Surrogate-model predictions for known or invented materials (not simulated directly):

Fm-3m SrSe(100) on Fm-3m KBr(100) was studied in ML-r2SCAN+rVV10 (remark: this method failed a lab check), where its W_sep equals 0.40 J m⁻². Substitutional H on the S site in RhSnS in P21/c was studied in ML-r2SCAN with HSE06 band edges (remark: further charges may be stable), where its E(+/0) - E_VBM equals 0.32 eV. Within ML-r2SCAN, a neutral In monovacancy in Ca2InRh in P21/m (In-rich) is found to have an E_f of 1.65 eV. MoVMn2 in P4/mmm was studied in ML-r2SCAN, where its ωp equals 4.92 eV. A (112)-oriented surface of Mn2Ni9Bi in P4/mmm was studied in ML-r2SCAN, where its E_surf equals 1.70 J m⁻². Within ML-r2SCAN+rVV10, Fe4Te17Pt9S3 in Amm2 is found to have a bulk modulus B0 of 48.6 GPa. the Sr3Cd–a-Al2O3 interface was studied in ML-r2SCAN (remark: a learned potential made the glass), where its W_sep (unrelaxed) equals 2.45 J m⁻². Within ML-HSE06 with spin–orbit coupling, AlAs0.4375Sb0.5625/In0.5Al0.5P on GaAs(001) (remark: this method failed a lab check) is found to have a valence band offset of the first layer with respect to the second layer of 1.09 eV.